Compound & Space group & Case & Method & Remark & Result \\
\hline
V$_2$Gd$_2$C$_3$ & C2/m, no. 12 & (31-1) surface plane & ML-r²SCAN & - & surface energy 1.5 J/m² \\
I-42d SiO2(100) on C2/m As2Te3(001) & - & - & ML-r²SCAN+rVV10 & this method failed a lab check & work of separation 1.0 J/m² \\
Fe$_{11}$YSi & Pmma, no. 51 & (100) surface plane & ML-r²SCAN & - & surface energy 2.1 J/m² \\
Cr$_5$TlS$_8$ & Cm, no. 8 & - & ML-r²SCAN & - & mean electron mass 2.6 electron masses \\
ML ZrS$_3$ in contact with Cd(0001) & - & - & ML-r²SCAN+rVV10 with HSE06 band edges & this method failed a lab check & electron barrier 0.0 eV \\
glassy Bi–Sr–Ge–O (24.2 at.% Bi, 12.9 at.% Sr, 4.6 at.% Ge and 58.3 at.% O) & - & - & ML-r²SCAN & a learned potential made the glass & static dielectric constant 17 \\
glassy Hf–Al–Zr–O–N (15.5 at.% Hf, 13.9 at.% Al, 11.4 at.% Zr, 28.4 at.% O and 30.8 at.% N) & - & - & ML-r²SCAN+rVV10 & a learned potential made the glass & Young's modulus 161 GPa \\
Fe$_7$Nb$_6$ & R-3m, no. 166 & (10-14) surface plane & ML-r²SCAN+rVV10 & - & surface energy 3.0 J/m² \\
Bi$_3$Cu & Pnnm, no. 58 & (001) surface plane & ML-r²SCAN+rVV10 & - & surface energy 0.4 J/m² \\
Ge4SbPTe4 & R3m & at 300 K & ML-r²SCAN & - & isotopically pure lattice thermal conductivity 2.4 W/(m K) \\
Sr3Fe2HfO8 & P-3m1 & - & ML-r²SCAN+U & - & hole mass 7 m_e \\
PdNb$_2$Sc & P4/nmm, no. 129 & - & ML-LDA & - & predicted band gap 0.0 eV \\
Ni(111) on Li2O(111) (antifluorite structure) & - & - & ML-r²SCAN+rVV10 with HSE06 band edges & - & electron barrier 5.0 eV \\
PaYCs$_2$S$_4$ & P2/m, no. 10 & - & ML-r²SCAN+rVV10 & - & predicted band gap 0.0 eV \\
Bi in the Ta matrix (T = 600 K) & - & - & ML-r²SCAN & - & free energy of segregation to grain boundaries -0.7 eV \\
CdHgTeS & R3m, no. 160 & - & ML-r²SCAN & - & bulk modulus 48 GPa \\
largely disordered HfRu on amorphous Al2O3 & - & - & ML-r²SCAN & a learned potential made the glass; this method failed a lab check & effective work function 3.8 eV \\
glassy Si–Sn–Mg–P–O–N (23 at.% Si, 5.2 at.% Sn, 3.8 at.% Mg, 2.8 at.% P, 60.5 at.% O and 4.6 at.% N) & - & - & ML-r²SCAN+rVV10 & a learned potential made the glass & formation energy -2.6 eV/atom \\
RhOF & P2$_1$/c, no. 14 & - & ML-HSE06 & - & predicted band gap 2.2 eV \\
Al$_2$Mg$_2$Se$_5$ & P-3m1, no. 164 & point defect Si$_\text{Al}$, in the growth environment that most promotes this defect & ML-r²SCAN+rVV10 with HSE06 band edges & further charges may be stable & formation energy with Fermi level in mid gap 0.7 eV \\
InAsS & Imm2, no. 44 & at T = 300 K & ML-r²SCAN & - & isotopically pure lattice thermal conductivity 5 W/(m K) \\
Hf$_8$Ta$_3$CrIn (10-10) surface & R-3 & - & ML-r²SCAN+rVV10 & - & work function 3.9 eV \\
Ga$_2$S$_3$ & R-3c, no. 167 & vanadium at the Ga position & ML-DD-RSH-CAM & further charges may be stable & transition level above valence band (0/-1) 1.4 eV \\
glassy Hf–Ta–Ti–O (22.9 at.% Hf, 6.1 at.% Ta, 3.2 at.% Ti and 67.7 at.% O) & - & - & ML-r²SCAN+rVV10 & a learned potential made the glass & density 8.7 g/cm³ \\